{"formula": "Al5 Ti6 Y1", "sg": "Cmmm", "xc": "ML-r²SCAN", "C66 [GPa]": 59}
{"formula": "Al3 Ge7", "sg": "Cmmm", "xc": "ML-r²SCAN", "C66 [GPa]": 29}
{"formula": "ordered Sr4.5Ca1.5Mg3Fe", "sg": "Pca2_1", "xc": "ML-r²SCAN", "C66 [GPa]": 13}
{"formula": "Bi1 Cu3 Y4", "sg": "Pm", "xc": "ML-r²SCAN", "C66 [GPa]": 36}
{"formula": "Ca3MnAu2", "sg": "Pmc21", "xc": "ML-r²SCAN", "C66 [GPa]": 24}
{"formula": "PdCuZn3", "sg": "C2/c", "xc": "ML-r²SCAN", "C66 [GPa]": 60}
{"formula": "Al4 Eu2 In1 Pt3", "sg": "P-4m2", "xc": "ML-r²SCAN", "C66 [GPa]": 27}
{"formula": "ordered AgIn0.5Al0.5", "sg": "Pmm2", "xc": "ML-r²SCAN", "C66 [GPa]": 34}
{"formula": "Bi2 Ni4 O1", "sg": "I4mm", "xc": "ML-r2SCAN+rVV10 and r2SCAN", "C66 [GPa]": 39}
{"formula": "Ag3 Co15 Ge2 Sb8 Se38", "sg": "Ima2", "xc": "ML-r²SCAN", "C66 [GPa]": 29}
{"formula": "Pt6 Ti1 Zn1", "sg": "P4/mmm", "xc": "ML-r²SCAN", "C66 [GPa]": 119}
{"formula": "PrNi2B6", "sg": "Immm", "xc": "ML-r²SCAN", "C66 [GPa]": 172}
{"formula": "As1 La2 Se1", "sg": "P4/mmm", "xc": "ML-r2SCAN+rVV10", "C66 [GPa]": 60}
{"formula": "Ge3 Nb1 Sc2 Si6 Sr3", "sg": "Pmm2", "xc": "ML-r²SCAN", "C66 [GPa]": 57}
{"formula": "Ag1 Mg4 Pd1 Sr2", "sg": "Amm2", "xc": "ML-r²SCAN", "C66 [GPa]": 33}
{"formula": "ordered Mg0.5Zn0.5Ga", "sg": "P4/mmm", "xc": "ML-r²SCAN", "C66 [GPa]": 25}